Surrogate-model predictions.

With ML-r2SCAN+rVV10 with HSE06 band edges, we obtain for the Co(0001)/BaF2(111) interface an Ec − EF at the interface of 3.3 eV.
With ML-r2SCAN+rVV10 with HSE06 band edges, we obtain for the Al3Sc(111)/bixbyite-type In2O3(110) interface an Ec − EF at the interface of -0.5 eV.
Calculations on the Ti(0001)/SrO-terminated SrTiO3(001) interface with ML-r2SCAN+rVV10 with HSE06 band edges yield an Ec − EF at the interface of 0.0 eV.
With ML-r2SCAN+rVV10 with HSE06 band edges, we obtain for the Os(0001)/LiTaO3(11−20) interface an Ec − EF at the interface of 1.8 eV.
Calculations on the Pb(111)/MgO(001) interface with ML-r2SCAN+rVV10 with HSE06 band edges yield an Ec − EF at the interface of 3.7 eV.
With ML-r2SCAN+rVV10 with HSE06 band edges, we obtain for Sn(100) on LiF(001) (rock salt structure) an Ec − EF at the interface of 6.2 eV.
Calculations on the Pd(111)/Li-terminated LiAlO2(101) interface with ML-r2SCAN+rVV10 with HSE06 band edges yield an Ec − EF at the interface of 3.4 eV.
With ML-r2SCAN+rVV10 with HSE06 band edges, we obtain for the Ru(0001)/SrF2(111) interface an Ec − EF at the interface of 3.5 eV.